Crystal; Space group; System; Theory; Remark; Result
Ga3Si2Ge4AsP2; P1; -; ML-r2SCAN+rVV10; -; mean linear thermal expansion at 300 K 5.4 ppm/K
amorphous Hf0.62La0.38OxNy (N/(N+O) = 0.32); -; -; ML-r2SCAN; a learned potential made the glass; static dielectric constant 23.9
Al0.8125Ga0.1875As0.1875Sb0.8125/In0.875Al0.125P on In0.0625Al0.9375Sb(001); -; -; ML-HSE06 + spin-orbit coupling; this method failed a lab check; hole barrier from the first layer into the second 0.40 eV
In2Ni15P8Pt7Pb; I4/mmm; -; ML-r2SCAN; -; plasma frequency 3.14 eV
Ti3WH3Pd; Pm-3m; -; ML-r2SCAN; -; bulk modulus 180 GPa
Zn4Y7Ba3; C2/m; -; ML-r2SCAN; -; energy of formation -0.09 eV/atom
ZnS0.5Te0.5/In0.5Al0.375Ga0.125As on InP(001); -; -; ML-HSE06 + spin-orbit coupling; this method failed a lab check; hole barrier from the first layer into the second -0.22 eV
PbGeSe2; R3m; Ge_Pb + Pb_Ge antisite pair, charge: 0; ML-r2SCAN+rVV10; -; energy to exchange two nearby atoms 0.03 eV
a-HfO2/TcTi interface; -; -; ML-r2SCAN; a learned potential made the glass; unrelaxed work of separation 3.31 J/m²
La6Sc2Zn25Re9; R-3m; (0001) surface; ML-r2SCAN; -; surface energy 1.33 J/m2
(111) MnY2Te4 surface; Fd-3m; from the bulk band edges; ML-HSE06; -; ionization energy 5.05 eV
Cu(001) bonded to C-terminated Ti3AlC(111); -; -; ML-r2SCAN+rVV10; this method failed a lab check; work of separation 3.69 J/m²
Pd(111) bonded to NbO(110); -; -; ML-r2SCAN+rVV10; this method failed a lab check; work of separation 3.63 J/m²
BaSr3F8; Pm-3m; -; ML-r2SCAN; -; hole mass 3.8 m_e
CuBa2TeO6; C2/m; -; ML-r2SCAN; -; shear modulus 40.6 GPa
ZnH2O; P3m1; -; ML-r2SCAN; -; predicted band gap 3.02 eV
a-HfSiO4/BaOs interface, with 7 O/nm² at the interface; -; -; ML-r2SCAN; "a learned potential made the glass; this method failed a lab check"; effective work function 3.63 eV
Ca0.5Pb0.5Sn0.75Ti0.25O3/CaxPb1−xSnO3 (x = 0.5) on a (001) NdScO3 substrate; -; -; an ML model of a dielectric-dependent hybrid + spin-orbit coupling; this method failed a lab check; hole barrier from the first layer into the second 0.15 eV
cubic CuI(100) on a ZrAl3(001) substrate; -; -; ML-r2SCAN+rVV10; this method failed a lab check; work of separation 1.51 J/m²
CrMn2C; Cmcm; -; ML-r2SCAN; -; plasma frequency 2.38 eV
La4Sc8SiOs7; P2/m; -; ML-r2SCAN; -; energy of formation -0.40 eV/atom
Ge2Sb2Te5(0001) on a Na2S(110) substrate; -; -; ML-r2SCAN+rVV10; this method failed a lab check; work of separation 0.29 J/m²
amorphous Hf39W22Si20Cu19 oxynitride with 50% N; -; -; ML-r2SCAN+rVV10; a learned potential made the glass; Young's modulus 127 GPa
In0.3125Ga0.6875As/In0.5Al0.375Ga0.125As on GaAs(001); -; -; ML-HSE06 + spin-orbit coupling; this method failed a lab check; hole barrier from the first layer into the second 0.16 eV